# Approximate values from a learned model for materials that may not exist (not first-principles results)

Within ML-r²SCAN, MgWMoN₄H₂ (space group P3m1) (temperature: 300) is found to have a mean lattice thermal conductivity with one isotope of each element at 300 K by the Boltzmann equation in r2SCAN of 72 W/(m K).
The (113) surface of Cu4ZnTi (space group P4/nmm) was studied in ML-r²SCAN, where its adsorption energy of CH3 by r2SCAN equals 0.13 eV.
NbVHg₆O₈ (space group R3c) was studied in ML-HSE, where its predicted band gap equals 2.54 eV.
Within an ML model of the study of adsorption in HSE06+D4 (starting from r²SCAN's structures), the (201) surface of Y5Mg4Pd2 (space group Pbam) is found to have an adsorption energy of OH by HSE06+D4 of -2.79 eV.
Interstitial O in LaYSc4O9 (space group Pbcn) (in the growth that favours it most) was studied in ML-r²SCAN with HSE06 band edges (remark: further charges may be stable), where its formation energy with Fermi level in mid gap equals 0.77 eV.
TiFeNi₃Ru₃ (space group R3̄) was studied in ML-r²SCAN, where its shear modulus equals 102 GPa.
Within ML-r²SCAN, LaMg3Al8 (space group P3m1) is found to have a mean linear thermal expansion at 300 K of 16.4 ppm/K.
monolayer MoSi2N4 on IrTe2 was studied in ML-r²SCAN+rVV10, where its unrelaxed work of separation equals 0.29 J/m².
Within ML-HSE, a gold atom occupying a silicon lattice site in triclinic CaSi₂O₅ (remark: further charges may be stable) is found to have a transition level above valence band (0/-1) of 2.31 eV.
InTaO₄(010) on a TiPtSn(110) substrate was studied in ML-r²SCAN+rVV10 with HSE06 band edges, where its valence offset (film less substrate) equals -3.46 eV.
C2H8CaN8O6 (space group C2/c) was studied in ML-HSE, where its electronic permittivity equals 2.67.
Within ML-r²SCAN+rVV10 with HSE06 band edges, CuBS₂(101) on a rhombohedral Al₂O₃(0001) substrate is found to have a valence offset (film less substrate) of 2.53 eV.
TeH₄C₁₂O₃F₇ (space group P1̄) was studied in ML-r²SCAN+rVV10, where its predicted band gap equals 1.95 eV.
Ir₃Ba in contact with a-Al₂O₃ was studied in ML-r²SCAN (remark: a learned potential made the glass), where its unrelaxed work of separation equals 1.36 J/m².
Within ML-r²SCAN, ZrIrPtIn (space group I4̄m2) is found to have an energy of formation of -0.82 eV/atom.
Pb(111) on top of Cu₂O(111) (cuprite type) was studied in ML-r²SCAN+rVV10 with HSE06 band edges, where its electron barrier equals 0.90 eV.